Surrogate-model predictions

estimated hybrid DFT (HSE06) run on polar orthorhombic hafnium oxide [Pca21, no. 29], aluminum–boron defect pair (Al(Hf)–B(Hf)) finished: binding energy (positive if they attract) (Al_Hf(-1) + B_Hf(-1) → Al_Hf–B_Hf(-2)) = 0.37 eV